Source of all values: a machine-learned model estimating the named method's output, not calculations or measurements. Some random noise has been added.

The estimated HSE06 prediction for the binding energy (cost of moving the two defects far apart, all species neutral) of a single Be atom replacing Ge and a single Cr interstitial side by side in SiGe, ordered as zinc blende (the real alloy is random) is 2.0 eV.
Estimated HSE06 overall cluster binding energy (all species neutral, positive when more stable than the fully separated parts) for a vacancy decorated with one Al and one N on adjacent substitutional sites in germanium: 2.2 eV.
Based on estimated HSE06, the sequential binding energy (energy with which the preformed neutral cluster holds one further neutral interstitial) for Si (Fd-3m) containing an extra Hf atom between lattice sites attached to a vacant site bordered by one C in substitutional positions is estimated at 4.9 eV.
The estimated HSE06 prediction for the defect binding energy (pair and separate parts all uncharged, positive means bound) of Ge with the Ag interstitial sitting right next to Au substituting for Ge is 0.9 eV.
[estimated HSE06] The binding energy (cost of moving the two defects far apart, all species neutral) for one C atom in place of a host Ge atom as a nearest neighbour of one S atom in place of a host Si atom in SiGe, ordered as zinc blende (the real alloy is random) is 0.89 eV.
Result for the dopant-decorated vacancy PZn2V in germanium, estimated HSE06 level, total association energy (energy released when the vacancy and all dopants come together, all species neutral): 3.5 eV.
Estimated HSE06 total complex binding energy (summed formation energies of the neutral constituents minus that of the neutral cluster) for a vacancy decorated with one Se and two Ga on adjacent substitutional sites in Ge: 3.63 eV.
For reference, the estimated HSE06 association energy (energy released on pairing, with all species neutral) for a complex of an extra Fe atom between lattice sites and one Mo atom in an interstitial position at nearest-neighbour separation in silicon is 1.5 eV.
Question: For the first-neighbour pair formed by Sc on the Si sublattice and substitutional Cr on the Si site in Si (Fd-3m), what is the pair binding strength (energy by which the neutral pair lies below its separate neutral constituents) in estimated HSE06? Answer: 2.4 eV.
